According to ML-r²SCAN, orthorhombic CaAl2Zn10Co (010) (Ima2, #46) has a mean in-plane tensile surface stress of 1.00 N/m.
According to ML-r²SCAN+rVV10, the (10-11) surface of PtSnS4 (P-3m1) has a mean in-plane tensile surface stress of 0.37 N/m.
According to ML-r²SCAN, orthorhombic RbZn2HP2O8 (010) (Cmce, #64) has a mean in-plane tensile surface stress of 0.09 N/m.
At the ML-r²SCAN level, the (101) surface of ScNb2B2C (I4/mmm) shows a mean in-plane tensile surface stress of 1.34 N/m.
According to ML-r²SCAN, the (101) surface of SmAgSn (Pnma) has a mean in-plane tensile surface stress of 0.27 N/m.
At the ML-r²SCAN level, trigonal ErPd2Ge2 (10-12) (P-3m1, #164) shows a mean in-plane tensile surface stress of 1.59 N/m.
According to ML-r²SCAN, orthorhombic La3Al5 (110) (Cmcm, #63) has a mean in-plane tensile surface stress of 0.67 N/m.
At the ML-r²SCAN+rVV10 level, the (010) surface of Rb2ZnTe2 (Ibam) shows a mean in-plane tensile surface stress of 0.15 N/m.